Neural-network predictions for possibly hypothetical materials (not simulated directly).

Compound & Symmetry & System & Theory & Remark & Result \\
\hline
Mg4Ir7As6 & Im-3m & - & ML-r²SCAN & - & formation energy from the elements -0.48 eV atom⁻¹ \\
La2YZrAs4 & P2/m & - & ML-r²SCAN+rVV10 & - & plasma frequency 3.62 eV \\
TlTaWO6 & P21, no. 4 & - & ML-r²SCAN+rVV10 & - & formation energy from the elements -2.46 eV atom⁻¹ \\
Si0.69Al0.22Sc0.09O0.981N0.576 glass & - & - & an ML model of a learned potential & - & dens. 2.79 g cm⁻³ \\
BL InNH3F3 & - & - & ML-r²SCAN+rVV10 & this method failed a lab check & separation energy per unit area 0.532 J m-2 \\
Ti4Bi3 & I-43d, no. 220 & - & ML-r²SCAN & - & plasma frequency 1.63 eV \\
CuSnSbSe3 & P21/m, no. 11 & - & ML-HSE & - & predicted electronic band gap 0.82 eV \\
Fe5Co5Rh4 & I4/mmm, no. 139 & - & ML-r²SCAN & - & plasma frequency 5.42 eV \\
ZrTi3Ni2Sn4Pt2 & Pm, no. 6 & - & ML-r²SCAN & - & bulk modulus K 137 GPa \\
Ta2V2CrSi & Cmcm, no. 63 & - & ML-r²SCAN & - & plasma frequency 3.20 eV \\
LaNbO4 & C2/c, no. 15 & interstitial N atom (N_i), Δμ at the growth limit of lowest defect ΔHf & ML-r²SCAN with HSE06 band edges & further charges may be stable & formation energy (EF = Eg/2) 4.66 eV \\
trigonal Er2O2Se(0001)/SnSe(100) [Pnma] stack & - & - & ML-r²SCAN+rVV10 & this method failed a lab check & work of separation per unit area 0.46 J m-2 \\